CaIr₂Br₈ (space group C2/m, monoclinic) | ML-HSE06 hybrid DFT | estimated band gap 2.37 eV
Ga₃AuO₆ (space group I4₁/acd, tetragonal) | ML-evGW0 | estimated band gap 3.67 eV
Ca2MnIrO6 (space group C2/m) | ML-HSE06 hybrid DFT | estimated band gap 0.63 eV
MnTi₁₁Se₈ (space group P1, triclinic) | ML-HSE06 hybrid DFT | estimated band gap 0.00 eV
SnMnP₂ (space group I4̄2d, tetragonal) | ML-GW (G0W0 from r2SCAN) | estimated band gap 1.55 eV
ScCaCsBr₆ (space group P3̄1c, trigonal) | ML-HSE06 hybrid DFT | estimated band gap 4.84 eV
Ag₂Sr₂SSeF₂ (space group P4mm, tetragonal) | ML-HSE06 hybrid DFT | estimated band gap 2.15 eV
Er₃Cs₃O₆ (space group Pnma, orthorhombic) | ML-HSE06 hybrid DFT (remark: 4f levels left out) | estimated band gap 4.56 eV
S7HfSe (space group Pnma) | ML-HSE06 hybrid DFT | estimated band gap 2.08 eV
ULi₂Te₂O₁₀ (space group P1̄, triclinic) | ML-HSE06 hybrid DFT | estimated band gap 3.94 eV
Cu5(SO3)4Cl2 (space group P21/c) | ML-HSE06 hybrid DFT | estimated band gap 3.00 eV
Ni₇Bi₁₆SrO₄₈ (space group C2/m, monoclinic) | ML-HSE06 hybrid DFT | estimated band gap 0.32 eV
LiNaK₂O₂ (space group C222₁, orthorhombic) | ML-HSE06 hybrid DFT | estimated band gap 3.87 eV
Ag₆Cu₃Zr₃Br₈Cl₁₆ (space group R3̄m, rhombohedral) | ML-HSE06 hybrid DFT | estimated band gap 0.66 eV
RhRuF6 (space group P312) | ML-HSE06 hybrid DFT | estimated band gap 2.42 eV
C₄H₂P₂OCl₄ (space group P4̄2₁m, tetragonal) | ML-HSE06 hybrid DFT | estimated band gap 4.47 eV
BiCo₂Ti₂P (space group Pm, monoclinic) | ML-HSE06 hybrid DFT | estimated band gap 1.43 eV
GeFe₂I₆Br₂ (space group P3̄, trigonal) | ML-HSE06 hybrid DFT | estimated band gap 1.89 eV
C19H31BrI2O (space group P-3m1) | ML-HSE06 hybrid DFT | estimated band gap 4.02 eV
MgGa2SiN4 (space group Pc) | ML-G0W0 with spin-orbit coupling | estimated band gap 4.88 eV
BiTlF₄ (space group Pnma, orthorhombic) | ML-HSE06 hybrid DFT | estimated band gap 4.73 eV
AuTaN₂Ge₂ (space group Pm, monoclinic) | ML-HSE06 hybrid DFT | estimated band gap 0.00 eV
FePdSmCaO₆ (space group Pc, monoclinic) | ML-HSE06 hybrid DFT (remark: 4f levels left out) | estimated band gap 2.32 eV
AgBa₂O₂Cl (space group R3̄m, rhombohedral) | ML-HSE06 hybrid DFT | estimated band gap 4.05 eV
K3Na2CuAs2 (space group P63/mmc) | ML-HSE06 hybrid DFT | estimated band gap 1.05 eV
SrTe3O9 (space group P21/m) | ML-HSE06 hybrid DFT | estimated band gap 3.30 eV
WK₂O₄ (space group P1̄, triclinic) | ML-HSE06 hybrid DFT | estimated band gap 6.29 eV
RuHgAg₂S₄ (space group I4̄2m, tetragonal) | ML-HSE06+D3 | estimated band gap 0.59 eV
AlPa₄La₃Sr₆Ba₂Sb₁₆ (space group P1̄, triclinic) | ML-HSE06 hybrid DFT | estimated band gap 0.77 eV
TaLa₂BaO₆ (space group P2₁/c, monoclinic) | ML-HSE06 hybrid DFT | estimated band gap 0.98 eV
Rb₆OI₃ (space group R3̄c, rhombohedral) | ML-HSE06 hybrid DFT | estimated band gap 0.03 eV
Zr₃GeO (space group Cmcm, orthorhombic) | ML-HSE06 hybrid DFT | estimated band gap 0.00 eV